Estimates for ideal, clean interfaces

We ran ML-predicted r2SCAN+rVV10 on Bi(0001) on CaMoO4(001) (scheelite structure) (remark: this method failed a lab check: a work of adhesion's change between two substrates) and found that its work of separation is 0.27 J/m2.
We ran ML-predicted r2SCAN+rVV10 on P4/nmm TmOI(001) on Fm-3m CsF(100) and found that its work of separation is 0.2 J/m2.
We ran ML-predicted r2SCAN+rVV10 on a film of NdCd(110) (Pm3̄m) on YIr₂(100) (Fd3̄m) and found that its work of separation is 3.06 J/m2.
We ran ML-predicted r2SCAN+rVV10 on a film of NiSb₂(010) (Pnnm) on CaCd₂As₂(0001) (P3̄m1) (remark: this method failed a lab check: work of separation) and found that its work of separation is 0.75 J/m2.
We ran ML-predicted r2SCAN+rVV10 on Cmcm NiB(010) on R-3m PtCoO2(0001) and found that its work of separation is 4.53 J/m2.
When a film of GeSe(100) (Pnma) on Nd₂O₃(011̄1) (P3̄m1) is calculated with ML-predicted r2SCAN+rVV10, the work of separation is 0.65 J/m2.
We ran ML-predicted r2SCAN+rVV10 on a film of ErSb(100) (Fm3̄m) on AuSn(101̄0) (P6₃/mmc) and found that its work of separation is 1.03 J/m2.
When a film of NbGa₃(001) (I4/mmm) on ZrW₂(100) (Fd3̄m) is calculated with ML-predicted r2SCAN+rVV10, the work of separation is 4.55 J/m2.
We ran ML-predicted r2SCAN+rVV10 on a film of NbC(100) (Fm3̄m) on BiTi₈O₇(010) (Cmmm) and found that its work of separation is 2.04 J/m2.
When a film of Mn₂Au(103) (I4/mmm) on V₃B₂(100) (P4/mbm) is calculated with ML-predicted r2SCAN+rVV10, the work of separation is 4.04 J/m2.
We ran ML-predicted r2SCAN+rVV10 on a film of ScNbO₄(010) (P2/c) on CdP₂(010) (Pna2₁) and found that its work of separation is 0.6 J/m2.
When P-3m1 Ag2F(10-10) on I-42m Zr3GeO8(101) is calculated with ML-predicted r2SCAN+rVV10 (remark: this method failed a lab check: work of separation), the work of separation is 1.6 J/m2.
We ran ML-predicted r2SCAN+rVV10 on P42/nmc ZrO2(100) on I-43d Sc4C3(110) and found that its work of separation is 3.59 J/m2.
When a film of TiO(201̄) (C2/m) on LiI(100) (Fm3̄m) is calculated with ML-predicted r2SCAN+rVV10 (remark: this method failed a lab check: work of separation), the work of separation is 0.57 J/m2.
We ran ML-predicted r2SCAN+rVV10 on a film of PtSi(101) (Pnma) on In(001) (I4/mmm) and found that its work of separation is 2.01 J/m2.
We ran ML-predicted r2SCAN+rVV10 on a film of NbC(100) (Fm3̄m) on SrGa₄(112) (I4/mmm) and found that its work of separation is 1.4 J/m2.
When a film of Ag₃AsS₄(010) (Pmn2₁) on MgTe(101̄0) (P6₃mc) is calculated with ML-predicted r2SCAN+rVV10, the work of separation is 0.48 J/m2.
When a film of HfB₂(0001) (P6/mmm) on Si(110) (Fd3̄m) is calculated with ML-predicted r2SCAN+rVV10 (remark: this method failed a lab check: work of separation), the work of separation is 4.31 J/m2.
We ran ML-predicted r2SCAN+rVV10 on a film of V₂C(110) (Pbcn) on NiAl(110) (Pm3̄m) and found that its work of separation is 4.1 J/m2.
When a film of ThN(111) (Fm3̄m) on CaSnO₃(0001) (R3̄) is calculated with ML-predicted r2SCAN+rVV10 (remark: this method failed a lab check: work of separation), the work of separation is 3.68 J/m2.
When a film of IrSi(011) (Pnma) on SrBr₂(110) (P4/n) is calculated with ML-predicted r2SCAN+rVV10 (remark: this method failed a lab check: work of separation), the work of separation is 0.55 J/m2.
We ran ML-predicted r2SCAN+rVV10 on Cmcm LaRh(010) on P63/mmc Ti2AlN(10-10) and found that its work of separation is 1.53 J/m2.
When P-31c Ti3O(10-10) on Im-3m Na(110) is calculated with ML-predicted r2SCAN+rVV10, the work of separation is 1.04 J/m2.
We ran ML-predicted r2SCAN+rVV10 on a film of ScAlO₃(100) (Pnma) on BaTiO₃(010) (Amm2) and found that its work of separation is 1.6 J/m2.
When a film of TiTc(110) (Pm3̄m) on LaPd₃(110) (Pm3̄m) is calculated with ML-predicted r2SCAN+rVV10, the work of separation is 3.94 J/m2.
We ran ML-predicted r2SCAN+rVV10 on a film of Co₂MnGa(110) (Fm3̄m) on Zr₅Si₃(101̄0) (P6₃/mcm) and found that its work of separation is 3.9 J/m2.
When a film of InAs(111)A (F4̄3m) on Ca₂AsI(0001) (R3̄m) is calculated with ML-predicted r2SCAN+rVV10, the work of separation is 0.54 J/m2.
We ran ML-predicted r2SCAN+rVV10 on a film of Pd₃Sn(110) (Pm3̄m) on Dy₂O₂Te(103) (I4/mmm) (remark: this method failed a lab check: work of separation) and found that its work of separation is 1.52 J/m2.
We ran ML-predicted r2SCAN+rVV10 on a film of NdCd(111) (Pm3̄m) on AlPO₄(0001) (P3₁21) (remark: this method failed a lab check: work of separation) and found that its work of separation is 2.18 J/m2.
We ran ML-predicted r2SCAN+rVV10 on a film of Hf₂Si(101) (I4/mcm) on Rb₂P₃(111) (Fmmm) (remark: this method failed a lab check: work of separation) and found that its work of separation is 1.31 J/m2.
When a film of Cu(111) (Fm3̄m) on TiSb₂(101) (I4/mcm) is calculated with ML-predicted r2SCAN+rVV10, the work of separation is 2.15 J/m2.
When a film of Yb(100) (Fm3̄m) on Ta₂N(0001) (P3̄1m) is calculated with ML-predicted r2SCAN+rVV10, the work of separation is 2.64 J/m2.